ML-DFT-r2SCAN gives Mn solute in Cu at 850 K a GB segregation free energy of -0.23 eV.
ML-DD-RSH-CAM gives the N vacancy in AlBN2 [#25] (remark: further charges may be stable) a charge-state transition level (0/+) referenced to the VBM of 4.03 eV.
an ML model of a dielectric-dependent hybrid+SOC gives the interface of CaSnO3 with Ba0.5Sr0.5ZrO3 grown on SrTiO3(001) (remark: this method failed a lab check) an electron barrier from the first layer into the second layer of 0.80 eV.
ML-r2SCAN+rVV10 gives Ga4In12TeSe12S3 [#8] a shear modulus G of 15.3 GPa.
ML-DFT-r2SCAN predicts that intermetallic Zr4PdCu3 (20-1) [#8] has a work function φ of 3.76 eV.
ML-DFT-r2SCAN predicts that In2Ti9N8 (indium titanium nitride) [#166] has a ΔEf of -1.66 eV atom⁻¹.
ML-r2SCAN+rVV10 gives the 1L HfSe2/Cu (100) interface an unrelaxed interfacial cleavage energy of 0.94 J m-2.
ML-r2SCAN with HSE06 band edges predicts that VB2 on AlGaAs2(110) (remark: this method failed a lab check) has an n-type barrier height of 0.70 eV.